Approximate values: calculated results with some random noise added.

With approximate r2SCAN, the ΔE relative to the closest pair (lowest found, q = +1, d = 3.35 Å) for the V_O–Ga_Ge pair in argutite (germanium dioxide) is 0.52 eV.
If approximate r2SCAN is used for the Ti_Hf–Ba_Hf pair in monoclinic hafnium oxide, the resulting ΔE relative to the closest pair (lowest found, q = -2, d = 4.54 Å) is about 0.7 eV.
Approximate r2SCAN predicts the ΔE relative to the closest pair (lowest found, q = -1, d = 5.31 Å) for Al on Y's site next to Ca on Y's site in cubic Y2O3 (Ia-3) to be about 0.13 eV.
For the ΔE relative to the closest pair (lowest found, q = -1, d = 5.68 Å) for the V_Ge–Ga_Ge pair in α-germanium, the approximate r2SCAN value is 0.39 eV.
Method: approximate r2SCAN; property: ΔE relative to the closest pair (lowest found, q = -1, d = 2.95 Å); structure: Mg on C's site next to N on C's site in C (Fd-3m); value: 3.18 eV.
Approximate r2SCAN puts the ΔE relative to the closest pair (lowest found, q = 0, d = 4.3 Å) for N on O's site next to Ti on In's site in bixbyite In2O3 (Ia-3) at 0.1 eV.
The approximate r2SCAN data give the ΔE relative to the closest pair (lowest found, q = +2, d = 4.61 Å) for the Al_Zn–Al_Zn pair in IGZO (InGaZnO4) (P2/m, ordered alloy) as about 0.1 eV.
Evaluating the ΔE relative to the closest pair (lowest found, q = 0, d = 4.33 Å) for the Mg_Al–F_O pair in corundum (alumina) with approximate r2SCAN gives about 0.40 eV.
System: the Zr_Hf–C_O pair in monoclinic hafnium oxide; functional: approximate r2SCAN; ΔE relative to the closest pair (lowest found, q = -2, d = 4.92 Å): about 0.07 eV.
Entry for Sr on Zr's site next to Sr on Zr's site in monoclinic ZrO2 (P21/c): approximate r2SCAN ΔE relative to the closest pair (lowest found, q = -4, d = 4.56 Å) = about -0.2 eV.
The approximate r2SCAN ΔE relative to the closest pair (lowest found, q = +2, d = 4.17 Å) for the Zr_Sc–F_O pair in C-type scandium oxide is -0.16 eV.
At the approximate r2SCAN level, the ΔE relative to the closest pair (lowest found, q = 0, d = 4.61 Å) for the V_O–C_O pair in monoclinic hafnium oxide is 1.09 eV.
Turning to F on N's site next to Li on Ga's site in wurtzite GaN (P63mc), the approximate r2SCAN ΔE relative to the closest pair (lowest found, q = 0, d = 3.73 Å) amounts to 1.30 eV.
We consider the V_O–Ta_Sn pair in rutile tin dioxide (P42/mnm), for which the approximate r2SCAN ΔE relative to the closest pair (lowest found, q = +3, d = 4.26 Å) is -0.1 eV.
In approximate r2SCAN, the ΔE relative to the closest pair (lowest found, q = +2, d = 5.28 Å) associated with Cl on Se's site next to Re on W's site in 2H-WSe2 (P63/mmc) is -0.29 eV.
Within the approximate r2SCAN approximation, the ΔE relative to the closest pair (lowest found, q = -3, d = 4.56 Å) for the La_Zr–Ca_Zr pair in monoclinic zirconia (P21/c) takes the value -0.16 eV.
